Sc2Ga2Fe2Ni5Pt (R-3)
functional: ML-DFT-r2SCAN
E_form: -0.4 eV per atom

Cs2MgGa3F12 (Pn-3m)
functional: ML-r2SCAN, from the Fermi surface
average plasma frequency: 2.3 eV

Ti-Ru-Rh-Ir compound TiRuRhIr2 (I-4m2)
functional: ML-r2SCAN, quasi-harmonic to first order
direction-averaged linear expansion coefficient α_L(300 K) computed with the r2SCAN functional: 7 ×10⁻⁶ K⁻¹

Ca4NSe3 (Pmn21)
functional: ML-DFT-r2SCAN
mean κ_lat at room temperature with no phonon–isotope scattering (r2SCAN phonon BTE): 2.1 W/mK

lithium zinc aluminum sulfide (LiZn2AlS4) (Pc), Li-on-Zn antisite (Li_Zn), at the allowed chemical potentials that minimize its formation energy
functional: ML-r2SCAN with HSE06 band edges
remark: further charges may be stable
formation energy with the Fermi level at midgap: -0.2 eV

rubidium platinum sulfide (RbPt2S3) (R-3m), missing S atom (v_S)
functional: ML-r2SCAN with HSE06 band edges
remark: further charges may be stable
(0/−) defect level above the top of the valence band: 2.0 eV

a-Si20.2Al20.2O36.9N22.6
functional: ML-DFT-r2SCAN
remark: a learned potential made the glass
E_form: -2.2 eV per atom

Fm-3m ScSe(100) on Pbam Ti9Se2(010)
functional: ML-r2SCAN+rVV10
remark: this method failed a lab check
work of separation W_sep: 1.5 J m-2

ScGeSe3 (R-3)
functional: ML-HSE06+D3
E_form: -1.1 eV per atom

amorphous SiO2/HfO2 with an oxide layer of 75% Te and 25% Ca
functional: ML-DFT-r2SCAN
remark: a learned potential made the glass; this method failed a lab check; the HfO2 is largely crystalline
Vth change: -0.81 V

F-43m AlP(110) on P63/mmc InSe(0001)
functional: ML-r2SCAN+rVV10
remark: this method failed a lab check
work of separation W_sep: 0.2 J m-2

RbTlCO3 (C2/c)
functional: ML-r2SCAN+rVV10
predicted band gap E_g: 3.5 eV

cesium nickel fluoride (CsNiF5) (P-1)
functional: ML-DFT-r2SCAN
effective mass of electrons: 7 m_e

Pt-Ag-Au compound Pt2Ag3Au4 (C2/m), (11-3)-oriented surface
functional: ML-DFT-r2SCAN
E_surf: 1.1 J m-2

Cd5Se4S (P3m1), S-on-Cd antisite (S_Cd)
functional: ML-r2SCAN+rVV10 with HSE06 band edges
remark: further charges may be stable
(0/−) defect level above the top of the valence band: 1.3 eV

BaHfN2 (P4/nmm), at 300 K
functional: ML-DFT-r2SCAN
lattice thermal conductivity κ_l in the absence of isotopic disorder: 7 W/mK

6H-SiC (0001) covered by IrO2
functional: ML-DFT-r2SCAN
energy per unit interface area: -3.9 J m-2

iron antimonide (FeSb) (P-6m2), one iron and one antimony atom with their lattice sites swapped, charge: 0
functional: ML-DFT-r2SCAN
defect formation energy E_form of a closely spaced antisite pair: 3.5 eV

gallium nitride (GaN) (F-43m), Si-for-Ga substitution (Si_Ga)
functional: ML-r2SCAN with HSE06 band edges
remark: further charges may be stable
(+/0) defect level above the top of the valence band: 3.0 eV

In0.75Al0.25As0.375P0.625/Hg0.125Cd0.8125Mg0.0625S0.9375Se0.0625 heterostructure grown on InP(001)
functional: ML-HSE06 with spin–orbit coupling
remark: this method failed a lab check
ΔE_c (Hg0.125Cd0.8125Mg0.0625S0.9375Se0.0625 relative to In0.75Al0.25As0.375P0.625): -0.5 eV

Ni7GeP2 (I4/mmm)
functional: ML-DFT-r2SCAN
E_form: -0.4 eV per atom

La3Nd2Sn4 (P21/c)
functional: ML-r2SCAN+rVV10
remark: 4f levels left out
predicted band gap E_g: 0.0 eV

Ba2VMoN5 (P-43n), S on N's site
functional: ML-DFT-HSE06
remark: further charges may be stable
(+/0) defect level above the top of the valence band: 1.9 eV

La (001)/SrO (001) interface
functional: ML-r2SCAN+rVV10
remark: this method failed a lab check
work of separation W_sep: 0.9 J m-2